Machine-learning estimates, not calculations

ML-r2SCAN+rVV10 gives YF3(010) [Pnma] covered by BaNb7O9(001) [P4/mmm] (remark: this method failed a lab check: work of separation) a work of separation of 0.8 J m-2.
ML-r2SCAN+rVV10 gives the interface between NiAl(110) and HfO2(110) (polar orthorhombic hafnia structure) (remark: this method failed a lab check: a work of adhesion's change between two substrates) a work of separation of 1.7 J m-2.
ML-r2SCAN+rVV10 gives Fe3O4(111) [Fd-3m] covered by YB6(111) [Pm-3m] a work of separation of 2.7 J m-2.
ML-r2SCAN+rVV10 gives the interface between Mg(0001) and PtCoO2(11−20) (delafossite structure) (remark: this method has passed no lab check, and failed one on pairs that react) a work of separation of 2.8 J m-2.
ML-r2SCAN+rVV10 predicts that TlBiS2(10-14) [R-3m] covered by As2O5(100) [P212121] has a work of separation of 1.3 J m-2.
ML-r2SCAN+rVV10 gives BaHCl(001) [P4/nmm] covered by MgO(100) [Fm-3m] a work of separation of 0.3 J m-2.
ML-r2SCAN+rVV10 predicts that I-43d Y2C3(100) on I-4 Cu2ZnSnSe4(001) (remark: this method failed a lab check: work of separation) has a work of separation of 2.6 J m-2.
ML-r2SCAN+rVV10 predicts that YZn(100) [Pm-3m] covered by Ta(110) [Im-3m] has a work of separation of 3.4 J m-2.
ML-r2SCAN+rVV10 predicts that Ti2GaC(0001) [P63/mmc] covered by Pd13Te3(111) [Fd-3m] has a work of separation of 4.2 J m-2.
ML-r2SCAN+rVV10 gives P6/mmm VB2(10-12) on P63/mmc Hf(10-10) a work of separation of 5.2 J m-2.
ML-r2SCAN+rVV10 gives Ag2O(100) [Pn-3m] covered by HfRu(100) [Pm-3m] (remark: this method failed a lab check: work of separation) a work of separation of 5.2 J m-2.
ML-r2SCAN+rVV10 predicts that Fm-3m Cu(111) on R-3m Al4C3(0001) (remark: this method failed a lab check: work of separation) has a work of separation of 1.6 J m-2.
ML-r2SCAN+rVV10 gives P63/mmc LiO(0001) on R-3 MgPSe3(0001) a work of separation of 0.3 J m-2.
ML-r2SCAN+rVV10 predicts that K2Se(111) [Fm-3m] covered by Au2O3(010) [Fdd2] has a work of separation of 1 J m-2.
ML-r2SCAN+rVV10 predicts that LaOF(101) [P4/nmm] covered by Ta5Si3(211) [I4/mcm] (remark: this method failed a lab check: work of separation) has a work of separation of 1.5 J m-2.
ML-r2SCAN+rVV10 predicts that AlAs(100) [F-43m] covered by SrBi2Ta2O9(100) [Cmc21] has a work of separation of 2.9 J m-2.
ML-r2SCAN+rVV10 gives R-3m PdCoO2(01-15) on P63/mmc BaAgSb(0001) (remark: this method failed a lab check: work of separation) a work of separation of 1.4 J m-2.
ML-r2SCAN+rVV10 gives LaCu2(0001) [P6/mmm] covered by YNi2(111) [Fd-3m] a work of separation of 2.9 J m-2.
ML-r2SCAN+rVV10 predicts that TaN(10-10) [P-62m] covered by Ti3AlC(100) [Pm-3m] has a work of separation of 4 J m-2.
ML-r2SCAN+rVV10 gives RuAl(110) [Pm-3m] covered by MoO2(101) [P42/mnm] a work of separation of 2.6 J m-2.
ML-r2SCAN+rVV10 gives SrSnO3(001) [Pnma] covered by HfN(100) [Fm-3m] (remark: this method failed a lab check: work of separation) a work of separation of 3.3 J m-2.
ML-r2SCAN+rVV10 gives Ag(110) [Fm-3m] covered by CoAl(110) [Pm-3m] a work of separation of 2.5 J m-2.
ML-r2SCAN+rVV10 gives Fm-3m Pd(100) on I4/mmm In(110) a work of separation of 3.5 J m-2.
ML-r2SCAN+rVV10 gives Te2O5(001) [P21] covered by CuGaS2(103) [I-42d] a work of separation of 1.1 J m-2.